TiNb15ZnMo3 in No. 164 by ML-r²SCAN -> unscreened plasma frequency 4.62 eV
Ni2Zn3InGa4 in No. 115 by ML-r²SCAN -> unscreened plasma frequency 6.18 eV
CaLa2NRh in P4/mmm by ML-r²SCAN -> unscreened plasma frequency 3.90 eV
Rh2SbSi in Pmn21 by ML-r²SCAN -> unscreened plasma frequency 3.62 eV
LiTb2Ni2 in No. 127 by ML-r²SCAN -> unscreened plasma frequency 3.35 eV
AlH in No. 225 by ML-r²SCAN -> unscreened plasma frequency 6.63 eV
Cu3ReTe2Rh3O18 in No. 59 by ML-r²SCAN -> unscreened plasma frequency 0.89 eV
ScRh2Ge in No. 123 by ML-r²SCAN -> unscreened plasma frequency 4.51 eV
Sr6Au5P in Immm by ML-r²SCAN -> unscreened plasma frequency 3.18 eV
LaNiMgSn2 in No. 119 by ML-r²SCAN -> unscreened plasma frequency 3.49 eV
Ta2Ni2Ga in No. 65 by ML-r²SCAN -> unscreened plasma frequency 4.60 eV
In3Rh4Ga4 in Immm by ML-r²SCAN -> unscreened plasma frequency 4.32 eV